Neural-network predictions for real and hypothetical materials (not calculations)

[ML-r²SCAN+rVV10] amorphous HfO2–Sc2O3–Y2O3 (79.5 mol% HfO2, 17.5 mol% Sc2O3, 3 mol% Y2O3) (remark: a learned potential made the glass): average coordination number of the cations = 6.30
[ML-r²SCAN+rVV10] Te11H18S6I2N4O17 [#2]: predicted smallest direct band-gap energy Eg,dir = 2.23 eV
[ML-r²SCAN+rVV10] PrLuGa9S24 [#6]: 13 component of the elastic stiffness tensor in Voigt notation = 20 GPa
[ML-r²SCAN shifted to the HSE06 gap] Sc2GdRuO6 [#225]: refractive index at 589 nm = 2.39
[ML-DFT-r2SCAN] Ca3Ga2N4 [#12]: energy distance from the lowest conduction band to the next = 1.65 eV
[ML-DFT-r2SCAN] Ag6GeWSe8 [#38]: absolute infrared intensity of the most intense band = 307 km/mol
[ML-DFT-r2SCAN] Ce3Ni2Pt7 [Cmmm]: electron spin polarisation at εF = 48 %
[ML-r²SCAN with spin–orbit coupling] Mg2As4PbSe10 [#21]: conduction-band spin splitting = 29.7 meV
[ML-DFT-r2SCAN] Ca2InTaO6 [#14], absolute temperature 300 K: CV/V = 2.63 MJ/(m³ K)
[ML-DFT-r2SCAN] Ca2GaGeP [#11]: conduction-band density-of-states effective mass = 1.28 m_0
[ML-DFT-r2SCAN] Ra4SrAu2O8 [I4/mmm]: me* in the ab plane = 0.44 m_0
[ML-DFT-r2SCAN] AuPt2Ni5 [#11]: product of resistivity and electron mean free path along the most favourable axis = 8.2 ×10⁻¹⁶ Ω m²